Machine-learning estimates, not calculations

| Crystal | Method | Remark | Work of separation [J/m²] |
|---|---|---|---|
| P21/m Ir4Si5(001) on P212121 BaSiO3(001) | ML-estimated r2SCAN+rVV10 | this method failed a lab check: work of separation | 1.1 |